Within ML-r2SCAN, a (210) slab of AsCTm3 (space group Pm-3m, No. 221) is found to have an electron work function of 3.1 eV. the β-AlIn0.25Ga0.75O3/β-Al0.5In0.25Ga1.25O3 heterojunction on a (001) β-In0.25Ga1.75O3 substrate was studied in an ML model of a dielectric-dependent hybrid with spin–orbit coupling (remark: this method failed a lab check), where its Ev(β-AlIn0.25Ga0.75O3) - Ev(β-Al0.5In0.25Ga1.25O3) equals -0.2 eV.